Estimated by a model fitted to DFT

{"formula": "Ti3B4(001)/Na3OCl(110)", "xc": "surrogate r2SCAN+rVV10", "remark": "this method failed a lab check: work of separation", "interfacial work of separation [J m-2]": 1.18}
{"formula": "LuMg(111)/VIr3(111)", "xc": "surrogate r2SCAN+rVV10", "interfacial work of separation [J m-2]": 3.82}
{"formula": "Sr(001)–tetragonal zirconia-type HfO2(101) interface", "xc": "surrogate r2SCAN+rVV10", "remark": "this method failed a lab check: a work of adhesion's change between two substrates", "interfacial work of separation [J m-2]": 0.92}
{"formula": "Fm-3m Co2MnSi(110) on Pnma CaTiO3(010)", "xc": "surrogate r2SCAN+rVV10", "remark": "this method failed a lab check: work of separation", "interfacial work of separation [J m-2]": 1.39}
{"formula": "HoMg(110)/FeRh(110)", "xc": "surrogate r2SCAN+rVV10", "interfacial work of separation [J m-2]": 3.09}
{"formula": "Fd-3m YPt2(111) on Cmcm NiB(010)", "xc": "surrogate r2SCAN+rVV10", "interfacial work of separation [J m-2]": 3.34}
{"formula": "YPt3(100)/PtGe2(101)", "xc": "surrogate r2SCAN+rVV10", "interfacial work of separation [J m-2]": 3.25}
{"formula": "P-3m1 Sc2C(01-11) on P-3m1 TiTe2(0001)", "xc": "surrogate r2SCAN+rVV10", "interfacial work of separation [J m-2]": 1.32}
{"formula": "hexagonal YSi2(10-10)/Mo(100)", "xc": "surrogate r2SCAN+rVV10", "interfacial work of separation [J m-2]": 4.53}
{"formula": "BaS3(101)/RuAl2(001)", "xc": "surrogate r2SCAN+rVV10", "interfacial work of separation [J m-2]": 1.23}
{"formula": "MoC(11-20)/NiAl(110)", "xc": "surrogate r2SCAN+rVV10", "interfacial work of separation [J m-2]": 3.35}
{"formula": "Ta2GaC(0001)/Cu2MgSiSe4(010)", "xc": "surrogate r2SCAN+rVV10", "remark": "this method failed a lab check: work of separation", "interfacial work of separation [J m-2]": 2.39}
{"formula": "body-centered cubic W(111)/tetragonal YSi2(101)", "xc": "surrogate r2SCAN+rVV10", "interfacial work of separation [J m-2]": 4.38}
{"formula": "Pt3Te4(0001)/Na2Se(111)", "xc": "surrogate r2SCAN+rVV10", "remark": "this method failed a lab check: work of separation", "interfacial work of separation [J m-2]": 0.28}
{"formula": "YN(100)/Ca3PN(100)", "xc": "surrogate r2SCAN+rVV10", "interfacial work of separation [J m-2]": 0.96}
{"formula": "Al(110)/Cs2S(100)", "xc": "surrogate r2SCAN+rVV10", "remark": "this method failed a lab check: work of separation", "interfacial work of separation [J m-2]": 0.33}
{"formula": "Al(111) on Ta2C(01−11) (anti-CdI2 structure)", "xc": "surrogate r2SCAN+rVV10", "remark": "this method has passed no lab check, and failed one on pairs that react", "interfacial work of separation [J m-2]": 3.03}
{"formula": "NaHF2(01-12)/SrCaSn(100)", "xc": "surrogate r2SCAN+rVV10", "interfacial work of separation [J m-2]": 0.68}
{"formula": "Mo3Ge(100)/CuSe2(010)", "xc": "surrogate r2SCAN+rVV10", "interfacial work of separation [J m-2]": 2.97}
{"formula": "I-42m Cu2CdSiTe4(001) on Pnnm In4Se3(010)", "xc": "surrogate r2SCAN+rVV10", "interfacial work of separation [J m-2]": 0.23}
{"formula": "PrMg2(111)/LaPt2(111)", "xc": "surrogate r2SCAN+rVV10", "interfacial work of separation [J m-2]": 2.45}
{"formula": "Sb2TeSe2(0001)/Ba2ZnN2(101)", "xc": "surrogate r2SCAN+rVV10", "interfacial work of separation [J m-2]": 0.45}
{"formula": "LaB6(111)/Ti3B4(001)", "xc": "surrogate r2SCAN+rVV10", "interfacial work of separation [J m-2]": 2.51}
{"formula": "NbSi2(10-10)/Nb3S4(10-10)", "xc": "surrogate r2SCAN+rVV10", "interfacial work of separation [J m-2]": 2.58}
{"formula": "Fd-3m LaRh2(111) on Fm-3m YB12(111)", "xc": "surrogate r2SCAN+rVV10", "interfacial work of separation [J m-2]": 4.53}
{"formula": "VB(111)/Co2B(211)", "xc": "surrogate r2SCAN+rVV10", "interfacial work of separation [J m-2]": 5.53}
{"formula": "MgAg(100)/V3S(110)", "xc": "surrogate r2SCAN+rVV10", "interfacial work of separation [J m-2]": 2.29}
{"formula": "TiAl(101)–Li2SiO3(100) interface", "xc": "surrogate r2SCAN+rVV10", "remark": "this method failed a lab check: a work of adhesion's change between two substrates", "interfacial work of separation [J m-2]": 0.64}
{"formula": "NaHoS2(0001)/GeSe(100)", "xc": "surrogate r2SCAN+rVV10", "interfacial work of separation [J m-2]": 0.34}
{"formula": "Rh(001)–ε-TaN-type TaN(10−11) interface", "xc": "surrogate r2SCAN+rVV10", "remark": "this method has passed no lab check, and failed one on pairs that react", "interfacial work of separation [J m-2]": 4.21}
{"formula": "Rh(111)–V-terminated VB2(0001) interface", "xc": "surrogate r2SCAN+rVV10", "remark": "this method has passed no lab check, and failed one on pairs that react", "interfacial work of separation [J m-2]": 6.19}
{"formula": "Pd(111)/AlAs(111)A", "xc": "surrogate r2SCAN+rVV10", "remark": "this method failed a lab check: work of separation", "interfacial work of separation [J m-2]": 2.69}